At the ML-HSE06 level, the point defect F_Te in GeSr3Te4 [P21/m, monoclinic] (remark: further charges may be stable) shows a transition level above valence band (+1/0) of 1.6 eV.
At the ML-HSE06 level, the point defect Zn_Cu in copper tungsten oxide Cu2WO4 [P-1, triclinic] (remark: further charges may be stable) shows a transition level above valence band (+1/0) of 1.5 eV.
At the ML-HSE06 level, Al on Si's site in Ca4SiN4 [P21/c] (remark: further charges may be stable) shows a transition level above valence band (+1/0) of 0.3 eV.
According to ML-HSE06, the point defect H_S in As3BeS9ScSm2 [I41/acd, tetragonal] (remark: further charges may be stable; 4f levels left out) has a transition level above valence band (+1/0) of 1.4 eV.
According to ML-r2SCAN with HSE06 band edges, the point defect Li_i in strontium vanadium oxide Sr2V2O7 [C2/m, monoclinic] (remark: further charges may be stable) has a transition level above valence band (+1/0) of 3.8 eV.
At the ML-HSE06 level, the point defect S_Mg in magnesium sulfide MgS [R3m, rhombohedral] (remark: further charges may be stable) shows a transition level above valence band (+1/0) of 1.2 eV.
According to ML-r2SCAN+rVV10 with HSE06 band edges, the point defect Mg_Cs in cesium magnesium chloride CsMgCl3 [Pnma, orthorhombic] (remark: further charges may be stable) has a transition level above valence band (+1/0) of 4.7 eV.
According to ML-HSE06, the point defect C_O in yttrium scandium oxide YSc3O6 [P21/m, monoclinic] (remark: further charges may be stable) has a transition level above valence band (+1/0) of 2.7 eV.
At the ML-HSE06 level, the point defect P_Si in As4BeSi2Zn [I-4, tetragonal] (remark: further charges may be stable) shows a transition level above valence band (+1/0) of 1.4 eV.
At the ML-r2SCAN+rVV10 with HSE06 band edges level, the point defect S_F in BaF12Sb2 [P-1, triclinic] (remark: further charges may be stable) shows a transition level above valence band (+1/0) of 3.7 eV.
At the ML-r2SCAN with HSE06 band edges level, the point defect Fe_Ge in Ag2BeGeSe4 [I-4, tetragonal] (remark: further charges may be stable) shows a transition level above valence band (+1/0) of 0.3 eV.
According to ML-r2SCAN with HSE06 band edges, the point defect Ba_Dy in Dy-Ag-Bi compound Dy3Ag3Bi4 [I-43d, cubic] (remark: further charges may be stable; 4f levels left out) has a transition level above valence band (+1/0) of 0.0 eV.
At the ML-r2SCAN with HSE06 band edges level, the point defect W_Cu in AlCuGeS4 [I-4, tetragonal] (remark: further charges may be stable) shows a transition level above valence band (+1/0) of 1.7 eV.
At the ML-HSE06 level, F on O's site in La2SiO5 [C2/c] (remark: further charges may be stable) shows a transition level above valence band (+1/0) of 5.4 eV.
At the ML-r2SCAN+rVV10 with HSE06 band edges level, the point defect Fe_Te in Cd4Se3Te [P-43m, cubic] (remark: further charges may be stable) shows a transition level above valence band (+1/0) of 0.7 eV.
According to ML-r2SCAN with HSE06 band edges, Cl on O's site in In(NO3)3 [Cc] (remark: further charges may be stable) has a transition level above valence band (+1/0) of 2.0 eV.